Machine-learning estimates, not calculations

monoclinic HfO2, substitutional Fe on the Hf site directly beside an extra F atom between lattice sites
functional: ML-predicted HSE06
remark: shallow levels aren't counted
energy of the +1/0 transition below the conduction band bottom: 5.11 eV